Approximate values from a learned model for materials that may not exist (not first-principles results)

Task: estimate the ML-r²SCAN+rVV10 result for SrHf4S8 (space group C2/m, no. 12).
Answer: formation enthalpy -1.9 eV per atom